Learned estimates of DFT results for possibly hypothetical materials (not calculations)

ML-r2SCAN predicts that Y3Th3ScNi16Ag in Pmma has a formation energy of -0.38 eV/atom. ML-r2SCAN gives Y3Al9Zn10P2 in C2/m a formation energy of -0.33 eV/atom.